Output of a DFT surrogate for materials that may not exist.

According to ML-r2SCAN meta-GGA, CsGaPH [No. 156] has an estimated direct band gap of 1.89 eV.

At the ML-r2SCAN+U level, MgB2WO6 [No. 15] shows an estimated direct band gap of 2.26 eV.

According to ML-r2SCAN+rVV10, K2Pd3S4 [Fddd] has an estimated direct band gap of 1.45 eV.

According to ML-HSE06 hybrid DFT, Fr10Na6SnF19 [No. 71] has an estimated direct band gap of 2.06 eV.

At the ML-HSE06 hybrid DFT level, HfCl4 [No. 15] shows an estimated direct band gap of 5.25 eV.

According to ML-r2SCAN meta-GGA, LiAgTiSe3 [P21/m] has an estimated direct band gap of 0.46 eV.

According to ML-HSE06 hybrid DFT, Ca2SrWO6 [No. 146] has an estimated direct band gap of 5.03 eV.

According to ML-HSE06 hybrid DFT, Mn2InF8 [No. 2] has an estimated direct band gap of 1.67 eV.